Rough figures, taken from calculations and perturbed at random

m-HfO2, complex of Si on the Hf site and In on the Hf site; approximate HSE; binding energy (positive if they attract) (In_Hf(-1) + Si_Hf(+1) → In_Hf–Si_Hf(0)): 0.35 eV
BN in F-43m, cubic, complex of a N-site vacancy and Mg on the B site; approximate HSE (remark: v_N can rearrange into a lower defect); binding energy (positive if they attract) (between neutral defects): 7.84 eV
Si, complex of the Cu interstitial and In on a lattice site; approximate HSE; binding energy (positive if they attract) (between neutral defects): 1.75 eV
zinc-blende GaSb in F-43m, Be on Ga's site next to Si on Sb's site; approximate HSE; binding energy (positive if they attract) (Fermi level at the valence band's top): -0.32 eV
monoclinic ZrO2, complex of an O self-interstitial and the H interstitial; approximate HSE; binding energy (positive if they attract) (between neutral defects): 2.78 eV
Cu2O in Pn-3m, cubic, complex of an O-site vacancy and N on the O site; approximate HSE; binding energy (positive if they attract) (N_O(-1) + v_O(0) → N_O–v_O(-1)): -0.07 eV
corundum (Al2O3), complex of an O self-interstitial and C on the Al site; approximate HSE (remark: the host may rearrange around C_Al–O_i(+3)); binding energy (positive if they attract) (C_Al(+2) + O_i(+1) → C_Al–O_i(+3)): 1.33 eV
cubic Sc2O3 in Ia-3, cubic, complex of the H interstitial and a Sc-site vacancy; approximate HSE; binding energy (positive if they attract) (v_Sc(-1) + H_i(+1) → v_Sc–H_i(0)): 1.64 eV
hexagonal La2O3, complex of Sr on the La site and Hf on the La site; approximate HSE (remark: a level of Hf_La(0) may be missing); binding energy (positive if they attract) (between neutral defects): 4.79 eV
alpha-quartz SiO2, complex of F on the O site and F on the O site; approximate HSE; binding energy (positive if they attract) (F_O(+1) + F_O(+1) → F_O–F_O(+2)): -0.55 eV
wurtzite GaN in P63mc, Mg on Ga's site next to Sc on Ga's site; approximate HSE; binding energy (positive if they attract) (Mg_Ga(-1) + Sc_Ga(0) → Mg_Ga–Sc_Ga(-1)): 0.08 eV
hafnon (HfSiO4), complex of N on the O site and La on the Hf site; approximate HSE (remark: La_Hf–N_O(+1) has rearranged away from the named sites; the host may rearrange around La_Hf–N_O(+1)); binding energy (positive if they attract) (La_Hf(-1) + N_O(+2) → La_Hf–N_O(+1)): 1.03 eV
HfZrO4 in Pc, monoclinic, complex of Ti on the Hf site and Sr on the Hf site, an ordered alloy; approximate HSE; binding energy (positive if they attract) (Sr_Hf(-2) + Ti_Hf(-2) → Sr_Hf–Ti_Hf(-4)): -0.36 eV
rhombohedral LaAlO3 in R-3c, F on O's site next to N on O's site; approximate HSE; binding energy (positive if they attract) (F_O(+1) + N_O(+4) → F_O–N_O(+5)): -0.06 eV
wurtzite AlN in P63mc, B on Al's site next to a vacancy of N; approximate HSE (remark: B_Al–v_N can rearrange into a lower defect); binding energy (positive if they attract) (B_Al(0) + v_N(0) → B_Al–v_N(0)): 0.32 eV
GaAs, complex of Sn on the Ga site and Cu on the Ga site; approximate HSE; binding energy (positive if they attract) (Cu_Ga(-1) + Sn_Ga(+1) → Cu_Ga–Sn_Ga(0)): 0.35 eV
c-BAs, complex of the H interstitial and an As-site vacancy; approximate HSE (remark: v_As–H_i(0) can rearrange into a lower defect; v_As–H_i can rearrange into a lower defect; v_As(0) can rearrange into a lower defect); binding energy (positive if they attract) (v_As(0) + H_i(0) → v_As–H_i(0)): 3.79 eV
C in Fd-3m, Be on C's site next to O on C's site; approximate HSE; binding energy (positive if they attract) (Be_C(-1) + O_C(0) → Be_C–O_C(-1)): 4.7 eV
Ge, Sb-vacancy complex; approximate HSE; binding energy (positive if they attract) (Sb_Ge(+1) + v_Ge(-2) → Sb_Ge–v_Ge(-1)): 0.89 eV
molybdenite (MoS2) in P6_3/mmc, hexagonal, complex of a S-site vacancy and Nb on the Mo site; approximate HSE; binding energy (positive if they attract) (Nb_Mo(-1) + v_S(0) → Nb_Mo–v_S(-1)): -0.24 eV
zinc-blende SiGe in F-43m, C on Si's site next to P on Si's site, an ordered alloy; approximate HSE (remark: C_Si–P_Si(+1) can rearrange into a lower defect; C_Si(0) can rearrange into a lower defect; P_Si(+1) can rearrange into a lower defect); binding energy (positive if they attract) (Fermi level at the conduction band's bottom): -0.06 eV
zircon (ZrSiO4), complex of an O-site vacancy and P on the Si site; approximate HSE; binding energy (positive if they attract) (P_Si(-1) + v_O(0) → P_Si–v_O(-1)): 1.03 eV
beta-Si3N4, complex of P on the Si site and C on the N site; approximate HSE; binding energy (positive if they attract) (C_N(-1) + P_Si(-1) → C_N–P_Si(-2)): -0.19 eV
GaP, complex of the H interstitial and S on the P site; approximate HSE; binding energy (positive if they attract) (S_P(+1) + H_i(-1) → S_P–H_i(0)): 1.06 eV